# A fitted model's guesses for real and hypothetical materials

When Al2SbSe2S2 [P-1] is calculated with ML-r2SCAN with spin–orbit coupling, the spin-splitting parameter α of the conduction band is 0.000 eV Å.
When lutetium borate (LuBO3) [I4/mcm, no. 140] is calculated with ML-r2SCAN with spin–orbit coupling, the spin-splitting parameter α of the conduction band is 0.000 eV Å.
We ran ML-r2SCAN with spin–orbit coupling on SrMo3O10 [P2/m, no. 10] and found that its spin-splitting parameter α of the conduction band is 0.000 eV Å.
We ran ML-r2SCAN with spin–orbit coupling on In2PdO4(OH)2 [C2/c] and found that its spin-splitting parameter α of the conduction band is 0.000 eV Å.
We ran ML-r2SCAN with spin–orbit coupling on K5ZnGe2H11 [I4/mcm] and found that its spin-splitting parameter α of the conduction band is 0.000 eV Å.
When ordered Li2Se0.8S0.2 [R-3m, no. 166] is calculated with ML-r2SCAN with spin–orbit coupling, the spin-splitting parameter α of the conduction band is 0.000 eV Å.
We ran ML-r2SCAN with spin–orbit coupling on AlTe2I2 [C2/m, no. 12] and found that its spin-splitting parameter α of the conduction band is 0.000 eV Å.
We ran ML-r2SCAN with spin–orbit coupling on Fr2Na3KF6 [C2/m, no. 12] and found that its spin-splitting parameter α of the conduction band is 0.000 eV Å.